Estimates, from a fitted model

For each compound: ML-estimated volume per atom [Å^3]; ML-estimated melting point [K]
Nd5TlCu2Te10: 29.7 1429
RbGdTe2: 37.5 1543
CrCdH6: 9.14 496
CaC12F10: 13.23 540
K9Dy3Si12Cl2O32: 15.91 1510
MnZn(TiN2)2: 10.48 1867
Mg3As4Se3S6: 22.6 883
BeRh3: 12.36 1812
KGaSi3O8: 14.16 1519
Ba2SrAl2CuF14 (C2/c): 13.28 1175
Ge7Ir3: 16.18 1483
AgLi2H5C6O7: 10.29 565
Ag2BaO2: 18.49 1410
RbH4C3BrO4: 13.05 510
BH6O6BrS2: 11.17 486
CrRhGa: 13.80 1577